We used a machine-learned model to estimate what the named method would give for every value below; these are not calculations or measurements. Some random noise has been added.

For a system consisting of the (Sb_Sn–Na_i) defect complex in cassiterite (SnO2), the ML-predicted HSE06 association energy for neutral defects (positive means attraction) is about 0.14 eV.
Note on 1L WS2 with F occupying one S site sitting right next to Si occupying one S site: defect binding energy (pair and separate parts all uncharged, positive means bound) with ML-predicted HSE06 is 1.72 eV.
The ML-predicted r2SCAN functional places the dopant segregation energy (best interface site relative to the semiconductor interior, negative if the interface is preferred) for an extra Ta atom between lattice sites at the interface of Si(001) with an overlayer of CuTe (remark: an idealized interface) at -0.2 eV.
The value we adopt for the ML-predicted r2SCAN relaxed work of separation (impurity left on the energetically preferred surface) of the W(110)/TiC(110) boundary decorated with N impurities at 6.9e14 cm⁻² (remark: not checked against measurements) is 3.9 J m-2.
The relaxed separation work (lower of the values for leaving the impurity on the film or on the substrate) obtained with ML-predicted r2SCAN for the interface between Tl(0001) and Mo2C(110) containing Cl at 1.18 monolayer coverage (remark: not checked against measurements) is 0.8 J m-2.
In the ML-predicted r2SCAN description of the Cu(001)/TiSi-terminated Ti5Si3(0001) stack with 12.5 atoms of H per square nanometre between the layers (remark: not checked against measurements), the relaxed adhesion energy (work per area to split the interface, minimized over which surface keeps the impurity) is about 1.60 J m-2.
The predicted stepwise interstitial binding energy for a monovacancy with two Ga substituted in its first shell in diamond cubic Si (Fd-3m) with the F_i defect attached (remark: all defects neutral), using ML-predicted HSE06, is about 2.6 eV.
Note that the ML-predicted HSE06 binding energy (positive if they attract) (between neutral defects) for a pair made of a Mn interstitial and a S interstitial (Mn<sub>i</sub>–S<sub>i</sub>) in rhombohedral perovskite lanthanum aluminium oxide is 3.47 eV.
